Surrogate-model predictions

When VNi3 (112) grown on HfB2 (10-11) is calculated with ML-predicted r2SCAN+rVV10, the work of separation (WoS) is 4.84 J/m^2.
We ran ML-predicted r2SCAN+rVV10 on P63/mmc MoSe2(0001) on P-3m1 ZrSe2(0001) and found that its work of separation (WoS) is 0.3 J/m^2.
When ZrIr3 (110) grown on Ta5B6 (010) is calculated with ML-predicted r2SCAN+rVV10, the work of separation (WoS) is 5.96 J/m^2.
When Ni2Si (001) grown on MgH2 (100) is calculated with ML-predicted r2SCAN+rVV10 (remark: this method failed a lab check: work of separation), the work of separation (WoS) is 1.96 J/m^2.
When TiTc (110) grown on LaN (100) is calculated with ML-predicted r2SCAN+rVV10 (remark: this method failed a lab check: work of separation), the work of separation (WoS) is 2.06 J/m^2.
We ran ML-predicted r2SCAN+rVV10 on NiB (010) grown on Ti3AlN (110) and found that its work of separation (WoS) is 4.24 J/m^2.
When TaO2 (110) grown on Co2AlSi2 (0001) is calculated with ML-predicted r2SCAN+rVV10, the work of separation (WoS) is 1.6 J/m^2.
We ran ML-predicted r2SCAN+rVV10 on hexagonal Co (0001) grown on GaAsO4 (0001) (remark: this method failed a lab check: work of separation) and found that its work of separation (WoS) is 1.63 J/m^2.
We ran ML-predicted r2SCAN+rVV10 on a Cu (111)/KBr (110) stack (remark: this method failed a lab check: a work of adhesion's change between two substrates) and found that its interfacial cleavage energy is 0.44 J/m^2.
We ran ML-predicted r2SCAN+rVV10 on I4/mmm K2UO4(001) on P4/nmm BiOI(001) and found that its work of separation (WoS) is 0.22 J/m^2.
When TiS3 (10-1) grown on SiO2 (001) [P41212] is calculated with ML-predicted r2SCAN+rVV10, the work of separation (WoS) is 0.88 J/m^2.
When Pt(001) on TiSi2(111) (C49 structure) is calculated with ML-predicted r2SCAN+rVV10 (remark: this method has passed no lab check, and failed one on pairs that react), the interfacial cleavage energy is 4.58 J/m^2.
When CoSi2 (110) grown on Y2O3 (110) is calculated with ML-predicted r2SCAN+rVV10 (remark: this method failed a lab check: work of separation), the work of separation (WoS) is 1.58 J/m^2.
We ran ML-predicted r2SCAN+rVV10 on Pm-3m LaPb3(111) on Pm-3n Nb3Pt(111) and found that its work of separation (WoS) is 2.77 J/m^2.
When P63/mmc Ti2AlC(0001) on R3m MoS2(0001) is calculated with ML-predicted r2SCAN+rVV10 (remark: this method failed a lab check: work of separation), the work of separation (WoS) is 3.15 J/m^2.
When Im-3m W(110) on P21/m Y2S3(10-1) is calculated with ML-predicted r2SCAN+rVV10 (remark: this method failed a lab check: work of separation), the work of separation (WoS) is 1.51 J/m^2.
When a Rh (001)/Pd-terminated PdCoO2 (0001) stack is calculated with ML-predicted r2SCAN+rVV10 (remark: this method has passed no lab check, and failed one on pairs that react), the interfacial cleavage energy is 4.71 J/m^2.
When Bi2O2Te (103) grown on ZnSe (110) is calculated with ML-predicted r2SCAN+rVV10, the work of separation (WoS) is 0.51 J/m^2.
We ran ML-predicted r2SCAN+rVV10 on PtSi (101) grown on BaSe3 (101) (remark: this method failed a lab check: work of separation) and found that its work of separation (WoS) is 1.17 J/m^2.
We ran ML-predicted r2SCAN+rVV10 on I-4 Cu2ZnSnS4(100) on Pnma BaI2(100) and found that its work of separation (WoS) is 0.81 J/m^2.
When SrSi6N8 (010) grown on Ca2Si (001) is calculated with ML-predicted r2SCAN+rVV10, the work of separation (WoS) is 1.88 J/m^2.
When P63/mcm Hf5Al3N(10-10) on Fm-3m Co2MnGa(110) is calculated with ML-predicted r2SCAN+rVV10, the work of separation (WoS) is 3.86 J/m^2.
We ran ML-predicted r2SCAN+rVV10 on AuZn (100) grown on trigonal SiO2 (01-11) (remark: this method failed a lab check: work of separation) and found that its work of separation (WoS) is 1.75 J/m^2.
We ran ML-predicted r2SCAN+rVV10 on MnAs (10-11) grown on Pd2Si (0001) and found that its work of separation (WoS) is 2.18 J/m^2.
When P63/mmc Ti2AlC(0001) on Pnma PrScO3(100) is calculated with ML-predicted r2SCAN+rVV10 (remark: this method failed a lab check: work of separation), the work of separation (WoS) is 2.45 J/m^2.
We ran ML-predicted r2SCAN+rVV10 on F-43m CdSe(110) on R3c BiAlO3(11-20) and found that its work of separation (WoS) is 0.81 J/m^2.
When P6/mmm TaB2(0001) on Fd-3m CoCr2O4(111) is calculated with ML-predicted r2SCAN+rVV10 (remark: this method failed a lab check: work of separation), the work of separation (WoS) is 2.77 J/m^2.
When HfSi2 (001) grown on LaCd (100) is calculated with ML-predicted r2SCAN+rVV10, the work of separation (WoS) is 2.41 J/m^2.
We ran ML-predicted r2SCAN+rVV10 on TbZn (110) grown on LaZn5 (11-21) and found that its work of separation (WoS) is 2.17 J/m^2.
When LiPb (11-20) grown on B (01-12) is calculated with ML-predicted r2SCAN+rVV10 (remark: this method failed a lab check: work of separation), the work of separation (WoS) is 2.04 J/m^2.
When RbI (100) grown on Si (110) is calculated with ML-predicted r2SCAN+rVV10, the work of separation (WoS) is 0.29 J/m^2.
We ran ML-predicted r2SCAN+rVV10 on Fm-3m Th(100) on P63/mmc Ru(10-11) and found that its work of separation (WoS) is 4.28 J/m^2.